Estimated by a model fitted to DFT

Crystal; Theory; Remark; W_sep [J/m^2]
t-HfO2(100) on a Li2Se(110) substrate; ML-r2SCAN+rVV10; -; 0.97
I4/mmm Sr3Ti2O7(001) on I4/mmm Cs2HgO2(001); ML-r2SCAN+rVV10; -; 0.27
Hf3Ge2(110) on an AlNbO4(110) substrate; ML-r2SCAN+rVV10; this method failed a lab check: work of separation; 2.26
Mg(0001) in contact with InTaO4(010); ML-r2SCAN+rVV10; this method failed a lab check: a work of adhesion's change between two substrates; 1.83
Pnnm OsSb2(010) on I41/amd HfSiO4(110); ML-r2SCAN+rVV10; -; 0.3
Pm-3m TiRu(110) on Fddd RuAl2(111); ML-r2SCAN+rVV10; this method failed a lab check: work of separation; 3.5
P63/mmc Mo2GaC(0001) on P-3m1 TiSe2(0001); ML-r2SCAN+rVV10; -; 2.39
YPt2(110) on a ZrGe2(010) substrate; ML-r2SCAN+rVV10; -; 3.18
Ta5Si3(101) on a Ge2ON2(110) substrate; ML-r2SCAN+rVV10; this method failed a lab check: work of separation; 3.44
Ni3Sn4(100) on a TiTe2(0001) substrate; ML-r2SCAN+rVV10; -; 1.15
Ra(110) on a Ni3B(010) substrate; ML-r2SCAN+rVV10; -; 2.36
Mo(110) on a MnTiO3(01-12) substrate; ML-r2SCAN+rVV10; this method failed a lab check: work of separation; 2.2